| formula | symmetry | case | functional | result |
|---|---|---|---|---|
| orthorhombic AsInSe₃ | Cmc2₁ | - | ML-DFT-r2SCAN | electron effective mass 0.30 mₑ |
| monoclinic S₄SeSr₅ | C2/m | temperature: 300 | ML-r2SCAN+rVV10 | isotropic average of the lattice thermal conductivity tensor at 300 K without isotopic disorder (phonon Boltzmann equation, r2SCAN meta-GGA) 8.0 W/(m·K) |